These calculated values have been blurred a little, so none is exact

Crystal & Symmetry & Case & Method & Remark & Result \\
\hline
wurtzite BeO & - & interstitial F ($\mathrm{F_{i}}$) diffusion, singly positive & approximate r2SCAN meta-GGA & At the highest saddle the closed shell isn't the lowest electronic state & migration barrier (in all three dimensions) 1.99 eV \\
monoclinic HfO2 & P21/c & Al on Hf's site next to Si on Hf's site & approximate HSE06 hybrid DFT & some electrons of Al_Hf–Si_Hf(-3) may be the host's own; some electrons of Si_Hf(-2) may be the host's own & binding energy (positive if they attract) (Al_Hf(-1) + Si_Hf(-2) → Al_Hf–Si_Hf(-3)) -0.25 eV \\
diamond cubic Si & Fd-3m & interstitial C next to interstitial O & approximate HSE06 hybrid DFT & - & binding energy (positive if they attract) (Fermi level at the valence band's top) 1.72 eV \\
tetragonal SrTiO3 & I4/mcm & F on O's site next to Mg on Ti's site & approximate HSE06 hybrid DFT & sensitive to the host's soft mode; the perfect host can distort, which the reference lacks & binding energy (positive if they attract) (F_O(+1) + Mg_Ti(-2) → F_O–Mg_Ti(-1)) 0.44 eV \\
rhombohedral YOF & - & interstitial Ni ($\mathrm{Ni_{i}}$) diffusion, net charge 0 & approximate HSE06 hybrid DFT & - & migration barrier (within the (0 0 1) plane) 1.1 eV \\
4H-SiC & - & $\mathrm{Si_{C}}$–$\mathrm{S_{C}}$ center & approximate HSE06 hybrid DFT & - & binding energy (positive if they attract) (between neutral defects) -0.17 eV \\
zinc-blende GaAs & F-43m & Zn on Ga's site next to a vacancy of As & approximate HSE06 hybrid DFT & v_As can rearrange into a lower defect & binding energy (positive if they attract) (Zn_Ga(-1) + v_As(+3) → Zn_Ga–v_As(+2)) 0.96 eV \\
ZnO & - & interstitial Na ($\mathrm{Na_{i}}$) diffusion, singly positive & approximate r2SCAN meta-GGA & - & migration barrier (within the (0 0 1) plane) 1.62 eV \\
GaN & - & $\mathrm{Si_{Ga}}$–$\mathrm{Sc_{Ga}}$ center & approximate HSE06 hybrid DFT & - & binding energy (positive if they attract) (Sc_Ga(0) + Si_Ga(+1) → Sc_Ga–Si_Ga(+1)) 0.15 eV \\
sapphire (Al$_2$O$_3$) & - & $\mathrm{Zr_{Al}}$–$\mathrm{C_{O}}$ center & approximate HSE06 hybrid DFT & C_O–Zr_Al(-3) has rearranged away from the named sites; the host may rearrange around C_O–Zr_Al(-3) & binding energy (positive if they attract) (C_O(-2) + Zr_Al(-1) → C_O–Zr_Al(-3)) 0.57 eV \\
ZnTe & - & interstitial W ($\mathrm{W_{i}}$) diffusion, net charge 0, unpaired electrons: 4 & approximate r2SCAN meta-GGA & The search reached its limit of time before it had tried every likely hop, so a lower path is likelier than usual & migration barrier (in all three dimensions) 0.83 eV \\
zircon (ZrSiO$_4$) & - & $\mathrm{H_{i}}$–$\mathrm{Va_{O}}$ center & approximate HSE06 hybrid DFT & - & binding energy (positive if they attract) (Fermi level at the valence band's top) -0.11 eV \\
bixbyite In$_2$O$_3$ & Ia$\bar{3}$ & $\mathrm{Va_{In}}$–$\mathrm{Ga_{In}}$ center & approximate HSE06 hybrid DFT & - & binding energy (positive if they attract) (Ga_In(0) + v_In(-3) → Ga_In–v_In(-3)) 0.03 eV \\
β-Ga$_2$O$_3$ & C2/m & $\mathrm{Si_{Ga}}$–$\mathrm{S_{O}}$ center & approximate HSE06 hybrid DFT & - & binding energy (positive if they attract) (between neutral defects) -0.41 eV \\
Ge & - & $\mathrm{H_{i}}$–$\mathrm{Si_{Ge}}$ center & approximate HSE06 hybrid DFT & - & binding energy (positive if they attract) (between neutral defects) 0.22 eV \\
monoclinic ZrO2 & P21/c & Mg on Zr's site next to interstitial H & approximate HSE06 hybrid DFT & the host may rearrange around Mg_Zr–H_i(+1) & transition level above valence band (+1/-1) 1.65 eV \\
diamond-cubic C & - & interstitial K ($\mathrm{K_{i}}$) diffusion, singly positive & approximate HSE06 hybrid DFT & - & migration barrier (in all three dimensions) 2.67 eV \\
fluorite CaF$_2$ & - & $\mathrm{Va_{F}}$–$\mathrm{Y_{Ca}}$ center & approximate HSE06 hybrid DFT & - & transition level above valence band (+2/+1) 7.58 eV \\
AlN & - & $\mathrm{Sc_{Al}}$–$\mathrm{Ca_{Al}}$ center & approximate HSE06 hybrid DFT & - & binding energy (positive if they attract) (between neutral defects) -0.25 eV \\
zinc-blende SiGe & - & $\mathrm{Va_{Si}}$–$\mathrm{P_{Si}}$ center, long-range-ordered alloy & approximate HSE06 hybrid DFT & P_Si–v_Si(-2) can rearrange into a lower defect; P_Si–v_Si(-3) can rearrange into a lower defect; P_Si–v_Si can rearrange into a lower defect & transition level above valence band (-2/-3) 0.87 eV \\
2H-WS$_2$ & P6$_3$/mmc & $\mathrm{Va_{W}}$–$\mathrm{O_{S}}$ center & approximate HSE06 hybrid DFT & O_S–v_W(-3) may not be converged; v_W(-3) may not be converged & binding energy (positive if they attract) (O_S(0) + v_W(-3) → O_S–v_W(-3)) 0.62 eV \\
ordered crystalline InGaZnO$_4$ & - & interstitial Mg ($\mathrm{Mg_{i}}$) diffusion, doubly positive & approximate HSE06 hybrid DFT & - & migration barrier (along [0 1 0]) 0.8 eV \\
quartz-type GeO$_2$ & - & $\mathrm{Y_{Ge}}$–$\mathrm{F_{O}}$ center & approximate HSE06 hybrid DFT & Y_Ge can rearrange into a lower defect & binding energy (positive if they attract) (F_O(+1) + Y_Ge(0) → F_O–Y_Ge(+1)) 1.27 eV \\
MgO & - & $\mathrm{H_{i}}$–$\mathrm{Ti_{Mg}}$ center & approximate HSE06 hybrid DFT & - & binding energy (positive if they attract) (Ti_Mg(+2) + H_i(+1) → Ti_Mg–H_i(+3)) -1.05 eV \\